Estimates for ideal, clean interfaces

At the ML-r2SCAN+rVV10 level, Cr(110) on GaPO4(01−12) (berlinite structure) (remark: this method failed a lab check: a work of adhesion's change between two substrates) shows an ideal work of separation of 1.8 J/m^2. According to ML-r2SCAN+rVV10, P42/mnm GeO2(100) on Ama2 Sr2SnS4(100) has an ideal work of separation of 0.3 J/m^2. According to ML-r2SCAN+rVV10, a titanium(III) oxide (0001) (R-3c)/cadmium telluride (111)B (F-43m) junction (remark: this method failed a lab check: work of separation) has an ideal work of separation of 0.5 J/m^2. At the ML-r2SCAN+rVV10 level, a rhenium(10-11) (P63/mmc)/yttrium nitride (100) (Fm-3m) junction (remark: this method failed a lab check: work of separation) shows an ideal work of separation of 2.4 J/m^2. According to ML-r2SCAN+rVV10, Pnnm In4Se3(010) on P4/nmm LaCuOSe(102) has an ideal work of separation of 0.5 J/m^2. At the ML-r2SCAN+rVV10 level, an antimony(01-15) (R-3m)/gadolinium aluminate (001) (Pnma) junction (remark: this method failed a lab check: work of separation) shows an ideal work of separation of 0.2 J/m^2. According to ML-r2SCAN+rVV10, a VRh3(110) (Pm-3m)/nickel antimonide (10-11) (P63/mmc) junction has an ideal work of separation of 3.8 J/m^2. At the ML-r2SCAN+rVV10 level, R-3m PtCoO2(0001) on Cmcm Ta3N5(001) (remark: this method failed a lab check: work of separation) shows an ideal work of separation of 3.5 J/m^2. At the ML-r2SCAN+rVV10 level, Fm-3m Al(100) on Fm-3m Pt(100) shows an ideal work of separation of 6.1 J/m^2. According to ML-r2SCAN+rVV10, a Cr5B3(112) (I4/mcm)/titanium monoboride (001) (Pnma) junction has an ideal work of separation of 5.5 J/m^2. According to ML-r2SCAN+rVV10, Pnnm PtO2(010) on Cmc21 ZrGeTe4(010) has an ideal work of separation of 0.9 J/m^2. At the ML-r2SCAN+rVV10 level, a NbIr3(100) (Pm-3m)/NdHg(111) (Pm-3m) junction shows an ideal work of separation of 3.9 J/m^2. At the ML-r2SCAN+rVV10 level, a nickel arsenide (10-11) (P63/mmc)/lead fluorobromide (001) (P4/nmm) junction (remark: this method failed a lab check: work of separation) shows an ideal work of separation of 0.6 J/m^2. At the ML-r2SCAN+rVV10 level, a BaAu2O4(112) (I41/a)/silver molybdate (110) (Fd-3m) junction shows an ideal work of separation of 1.8 J/m^2. According to ML-r2SCAN+rVV10, Cmcm TaB(010) on I4/mmm WSi2(101) has an ideal work of separation of 4.6 J/m^2. According to ML-r2SCAN+rVV10, a Th2N2Te(103) (I4/mmm)/Rb2PtS2(011) (Immm) junction has an ideal work of separation of 0.4 J/m^2.